Values estimated by a neural network for real and hypothetical materials (not first-principles results):

* La$_2$RuGaC in Cmmm: ML-DFT-r2SCAN unscreened plasma frequency 3.82 eV
* La$_3$Ge$_5$(10-12) surface in P-62c: ML-DFT-r2SCAN γ$_{surf}$ 0.84 J m-2
* VO(PO$_4$) in P4/n, lithium interstitial (Li$_\text{i}$): ML-DFT-HSE06 (remark: further charges may be stable) (+/0) thermodynamic transition level above the valence band edge 2.09 eV
* CeO$_2$ in Fm-3m: ML-r2SCAN+rVV10 incompressibility 205 GPa
* TbV$_5$B$_9$ in Pmc2$_1$: ML-DFT-r2SCAN (remark: 4f levels left out) estimated band gap 0.00 eV
* non-crystalline lead-silicon-arsenic-antimony (23 at.% Pb, 37 at.% Si, 15 at.% As and 25 at.% Sb): ML-r2SCAN with HSE06's shift (remark: a learned potential made the glass; this method failed a lab check) estimated Tauc-plot optical bandgap 0.54 eV
* Ga$_2$AsSb (001) contacted by LaPt$_5$: ML-DFT-r2SCAN interface energy per unit area 0.14 J m-2
* Li2TlBi3S6 in C2/m, S vacancy: ML-DFT-HSE06 (remark: further charges may be stable) (0/-) thermodynamic transition level above the valence band edge 1.11 eV
* K$_2$NHS$_2$O$_7$(20-1) surface in P2$_1$/c: ML-r2SCAN+U valence band maximum below the vacuum level 6.81 eV
* Ca$_3$Mo$_2$O$_9$ in R-3c: ML-DFT-HSE06 optical dielectric constant 3.83
* Ca$_6$Mg$_5$AuBiP$_5$ in P-62m: ML-r2SCANh estimated band gap 0.57 eV
* Sr$_{0.5}$Ba$_{0.5}$TiO$_3$/NaNbO$_3$ heterostructure (substrate: PrScO$_3$(001)): an ML model of a dielectric-dependent hybrid+SOC (remark: this method failed a lab check) CBO (NaNbO$_3$ relative to Ba$_{0.5}$Sr$_{0.5}$TiO$_3$) -0.29 eV